Surrogate-model predictions

formula	functional	remark	ideal work of separation (W_sep) [J/m²]
hexagonal ThNi2(0001) on top of cubic CaO(100)	ML-predicted r2SCAN+rVV10	this method failed a lab check: work of separation	1.14
Pmn21 AgCd2GaS4(010) on I4/mmm Sr4P2O(110)	ML-predicted r2SCAN+rVV10	-	0.93